1. GeHf₂N₄ (Pnma): ML-r2SCAN estimated band-gap energy 1.97 eV